In place of calculations or measurements, all entries below give a machine-learned model's estimate of what the named method would yield. Some random noise has been added.

Using surrogate HSE06, we find that the binding energy (cost of moving the two defects far apart, all species neutral) for the Li interstitial and P occupying one O site in adjacent positions in the rutile TiO2 lattice is 1.07 eV.
Method: surrogate r2SCAN+rVV10; property: film-substrate work of separation (including relaxation, with the impurity remaining on the surface where it is more stable); structure: the interface between Zn(0001) and SrMoO4(001) (scheelite structure) containing O at a coverage of 1/3 ML (remark: this method failed a lab check: a work of adhesion's change between two substrates); value: 0.7 J/m².
For Ag(111) on Pd2Si(11-21) (Fe2P structure) with Zr impurities at 6.6e14 cm⁻² where the two meet (remark: not checked against measurements), the relaxed adhesion energy (work per area to split the interface, minimized over which surface keeps the impurity) at the surrogate r2SCAN level of theory is 2.3 J/m².
Surrogate HSE06 defect-pair binding energy (all species neutral, positive for attraction) for the first-neighbour pair formed by W substituting for Cd and the Sb_Te substitutional defect in zinc-blende CdTe: 1.6 eV.
